Approximate values from a learned model for possibly hypothetical materials (not simulated directly)

gold in copper at 850 K by ML-r²SCAN => free energy of grain boundary segregation -0.32 eV